Output of a DFT surrogate for materials that may not exist (not calculations):

When TaRu deposited on Ge(110) is calculated with ML-r²SCAN with HSE06 band edges (remark: this method failed a lab check), the Schottky barrier Φn is 0.61 eV.